Surrogate-model predictions

* theta-Al2O3, Mg on Al's site next to Sn on Al's site: ML-estimated HSE06 (remark: shallow levels aren't counted) 0/-2 level relative to the VBM 5.58 eV
* 4H-SiC, La on Si's site next to interstitial Mn: ML-estimated HSE06 (remark: shallow levels aren't counted) E(+1/0) − E_VBM 1.72 eV
* monoclinic HfO2, In on Hf's site next to Nb on Hf's site: surrogate HSE06 (remark: shallow levels aren't counted) 0/-1 ionization level above the VBM 4.02 eV
* diamond cubic Si (Fd-3m), Pd on the Si site next to a Ni atom at an interstitial site: surrogate HSE06 (remark: shallow levels aren't counted) transition level above valence band (0/-1) 0.83 eV
* β-Ga2O3, C on Ga's site next to Sn on Ga's site: ML-predicted HSE06 (remark: shallow levels aren't counted) thermodynamic +2/0 level above the valence band 3.82 eV
* CaF2 (Fm-3m), Sn_Ca substitutional defect next to one Li atom in place of a host Ca atom: ML-HSE06 (remark: shallow levels aren't counted) -1/-2 thermodynamic level (from VBM) 8.68 eV
* bixbyite Y2O3, La replacing an Y atom paired with an O atom at an interstitial site: ML-HSE06 (remark: shallow levels aren't counted) 0/-2 thermodynamic level (from VBM) 2.05 eV
* cubic Sc2O3 (Ia-3), P on O's site next to a vacancy of O: ML-predicted HSE06 (remark: shallow levels aren't counted) ε(-1/-2) − E_V 5.67 eV
* diamond (C), first-neighbour pair formed by Sn substituting for C and the Fe_i defect: estimated HSE06 (remark: shallow levels aren't counted) thermodynamic 0/-1 level above the valence band 4.18 eV
* quartz (SiO2) (P3221), Be_Si-Cu_i pair: estimated HSE06 (remark: shallow levels aren't counted) thermodynamic charge transition level (0/-1) from the valence band 2.74 eV
* baddeleyite (ZrO₂), pair made of a tungsten-on-zirconium substitution and an interstitial vanadium atom: ML-estimated hybrid DFT (HSE06) (remark: shallow levels aren't counted) transition level above valence band (+1/0) 4.02 eV
* β-Si3N4 (P63/m), complex of Al substituting for Si and Br on the N site: ML-HSE06 (remark: shallow levels aren't counted) E(+1/-1) − E_VBM 3.97 eV
* Hf0.5Zr0.5O2 in hafnia's polar orthorhombic form, with Hf and Zr in alternate (001) planes, nearest-neighbour pair of Y occupying one Hf site and the Ba_Zr substitutional defect: ML-estimated HSE06 (remark: shallow levels aren't counted) transition level above valence band (-1/-3) 1.71 eV
* wurtzite ZnO, complex of Al at a Zn site and a C_i interstitial: ML-estimated HSE06 (remark: shallow levels aren't counted) thermodynamic +2/+1 level above the valence band 1.13 eV
* B1 MgO, substitutional Ge on the Mg sublattice next to Y in place of one Mg atom: surrogate HSE06 (remark: shallow levels aren't counted) position of the -1/-3 level above the VBM 6.52 eV
* germanium, substitutional Sb atom adjacent to interstitial vanadium: estimated HSE06 (remark: shallow levels aren't counted) transition level ε(+2/+1) measured from the VBM 0.38 eV